Estimated by a model fitted to DFT

surrogate r²SCAN+rVV10 run on P6/mmm NdGa2(0001) on R32 Ni3Se2(10-11) finished: work of separation = 2.34 J m-2